{"compound": "Sc-Nb-Fe compound ScNb3Fe8", "space_group": "R3m", "method": "ML-r²SCAN", "free-carrier plasma frequency [eV]": 3.01}
{"compound": "Y-Pd-Sn compound Y6Pd5Sn", "space_group": "Cmmm", "method": "ML-r²SCAN", "free-carrier plasma frequency [eV]": 3.87}
{"compound": "MgAlGe2 (magnesium aluminum germanide)", "space_group": "P4/mmm", "method": "ML-r²SCAN", "free-carrier plasma frequency [eV]": 9.42}
{"compound": "Sc-Zn-Sn compound Sc4Zn3Sn", "space_group": "I4/mmm", "method": "ML-r²SCAN", "free-carrier plasma frequency [eV]": 3.01}
{"compound": "Mg-Co-Ni-Rh compound MgCoNiRh", "space_group": "F-43m", "method": "ML-r²SCAN", "free-carrier plasma frequency [eV]": 5.21}
{"compound": "Nb4Si (niobium silicide)", "space_group": "P4_2/mmc", "method": "ML-r²SCAN", "free-carrier plasma frequency [eV]": 3.31}
{"compound": "Ti-Sn-Bi compound TiSnBi", "space_group": "Fddd", "method": "ML-r²SCAN", "free-carrier plasma frequency [eV]": 3.03}
{"compound": "YCr4S5 (yttrium chromium sulfide)", "space_group": "I4/mmm", "method": "ML-r²SCAN", "free-carrier plasma frequency [eV]": 2.58}